Values estimated by a neural network for possibly hypothetical materials (not simulated directly)

formula & space group & theory & ε″ (interband, 0.75 eV) \\
\hline
MgPd4Al2Si & P4/mmm & ML-r2SCAN & 13.1 \\
Er2CaGe2 & P4/mbm & ML-r2SCAN & 16.6 \\
CaLaPtSi & #160 & ML-r²SCAN+rVV10 & 39.1 \\
CaMg$_5$Mn$_2$ & #71 & ML-r2SCAN & 55 \\
Cu3BiO4 & I-42m & ML-r2SCAN & 14.0 \\
Au$_6$CuIn & #123 & ML-r2SCAN & 25.2 \\
ZrRuIn & Cm & ML-r2SCAN & 27.9 \\
Fe$_3$Ge$_4$Ni$_3$Sr$_2$ & #2 & ML-r2SCAN & 37.5 \\
La5Al4 & P63/mcm & ML-r2SCAN & 57 \\
Ca6GdAl12Zn3Pd3Pt3 & Amm2 & ML-r2SCAN & 52 \\
AgGa$_2$PdRu$_3$ & #65 & ML-r2SCAN & 52 \\
Cd$_2$Sn$_2$Yb & #164 & ML-r²SCAN+rVV10 & 28.1 \\